Learned estimates of DFT results for possibly hypothetical materials (not first-principles results)

[ML-r2SCAN+rVV10] Ag₂Au₆Ba₃Ca₉ (P-31c): Young's modulus of elasticity = 29.5 GPa
[ML-r²SCAN] BiPd₆Pt₂ (C2/m): C44 = 53.6 GPa
[ML-r²SCAN] Au₅Pd (P-62m): interband contribution to ε2 at 1.25 eV = 10.8
[ML-r²SCAN] Al₅Cu₅Sc₂ (Pmmm): T_Debye = 529 K
[ML-r²SCAN] C₂CuSbSc₄ (P-6m2): DOS at EF = 0.371 per eV per atom
[ML-r2SCAN+rVV10] Li₃NpSc₂Te₆ (C2/m): VB1–VB2 splitting in the spin channel of the VBM = 0.029 eV
[ML-r2SCAN with spin–orbit coupling] C8H8Cl4N4Zn (Cmcm): Eg (r2SCAN+SOC) = 3.00 eV
[ML-r²SCAN] As₂CuLa₂Rh (Pmmn): Young's modulus of elasticity = 111 GPa